README: all listed values are machine-learned estimates of what the stated method would give and should not be cited as calculations or measurements. Some random noise has been added.

Checked the ML-predicted r2SCAN relaxed adhesion energy (work per area to split the interface, minimized over which surface keeps the impurity) for Zn(0001) in contact with V-ended A15-type V3Si(111) across an interface containing 10.6 P atoms per square nanometre (remark: not checked against measurements) and got 0.6 J/m².
Entry for an interface holding B at a coverage of 0.80 ML between Ir(001) and lithium niobate-type LiTaO3(10-10) (remark: this method failed a lab check: a work of adhesion's change between two substrates): ML-predicted r2SCAN+rVV10 relaxed film-substrate work of separation = 2.3 J/m².
The short answer is that the ML-predicted r2SCAN relaxed interfacial work of separation for V(110) deposited over 0.42 ML of O on Y2O3(110) (bixbyite structure) (remark: not checked against measurements) is 1.10 J/m².
If you need the film-substrate work of separation (including relaxation, with the impurity remaining on the surface where it is more stable) for the Al(001)/MgB2(10-11) (aluminium diboride structure) interface after the addition of a sheet density of 7.4e14 O atoms per cm² (remark: not checked against measurements), ML-predicted r2SCAN gives 1.3 J/m².
This section concerns Ir(111) in contact with Pt-ended delafossite-type PtCoO2(0001) across an interface containing S impurities at 6.3e14 cm⁻² (remark: not checked against measurements), whose work of separation (relaxed separated slabs minus the joined interface, per unit area, with the impurity on its preferred side) in ML-predicted r2SCAN is 1.8 J/m².
Next is an overlayer of Au(001) on bixbyite-type In2O3(110) with F at an areal density of 13.8 nm^-2 at the buried interface (remark: not checked against measurements), where ML-predicted r2SCAN puts the relaxed separation work at 0.9 J/m2.
What does ML-predicted r2SCAN+rVV10 give for the work of separation (relaxed, with the impurity staying on whichever surface gives the lower energy) of Al3Sc(111) in contact with C40-type TaSi2(0001) across an interface containing B at 2.5 atoms per nm² (remark: this method has passed no lab check, and failed one on pairs that react)? about 3.3 J/m².
Turning to a film of Sb(0001) on LaPO4(010) (monazite structure) with a sheet density of 4.6e14 F atoms per cm² at the interface (remark: this method failed a lab check: a work of adhesion's change between two substrates), the ML-predicted r2SCAN+rVV10 relaxed work of separation (cost per unit area of detaching the film, with the impurity on the more favourable face) amounts to about 0.51 J/m2.
